Estimates from a network trained on simulations for known or invented materials:

Calculations on a neutral Cu vacancy ($\mathrm{V_{Cu}}$) in Cu$_4$HfTe$_4$ (I-42m, no. 121) (Cu-rich) with ML-r2SCAN meta-GGA yield a formation energy of 0.20 eV. With ML-r2SCAN+rVV10 with HSE06 band edges, we obtain for a Fm-3m Ac (110)/R-3m RbPrSe$_2$ (0001) stack (remark: this method failed a lab check; 4f levels left out) an electron barrier of 1.48 eV. With ML-r2SCAN+rVV10, we obtain for a film of P4/nmm WO$_3$ (001) on F-43m CdS (100), fit 2 (remark: this method failed a lab check) a work of separation of 0.57 J/m². With ML-r2SCAN meta-GGA, we obtain for the Zr$_{15}$GeO$_{32}$(1-20) surface (P1, no. 1) an ionization potential of 6.82 eV. With ML-r2SCAN+rVV10 with HSE06 band edges, we obtain for a Te vacancy ($\mathrm{V_{Te}}$) in CdInSbTe (Pmn2$_1$, no. 31) (in the growth that favours it most) (remark: further charges may be stable) a formation energy with Fermi level in mid gap of 1.61 eV. Calculations on O-site Cl ($\mathrm{Cl_{O}}$) in K$_3$OI (Pm-3m, no. 221) with ML-r2SCAN+rVV10 with HSE06 band edges (remark: further charges may be stable) yield a transition level above valence band (+1/0) of 2.27 eV. With ML-HSE06 hybrid DFT, we obtain for Mg$_{31}$MnO$_{32}$ (Pm-3m, no. 221) an estimated band gap of 4.63 eV. With ML-r2SCAN+rVV10 with HSE06 band edges, we obtain for Y (10-10)/single-layer GeSe (remark: this method failed a lab check) an electron barrier of 1.00 eV.